# ML estimates for known or invented materials (not simulated directly)

ML-r²SCAN run on NdBiO4 (C2/c) finished: mean acoustic wave velocity = 2.9 km s⁻¹